Approximate values from a learned model for known or invented materials

CoPt (P3̄m1, trigonal)
functional: ML-r²SCAN
ρ0λ product: 6.9 ×10⁻¹⁶ Ω m²

BaDy₅Mg₄ (P4/mmm, tetragonal)
functional: ML-r²SCAN
ρ0λ product: 25.4 ×10⁻¹⁶ Ω m²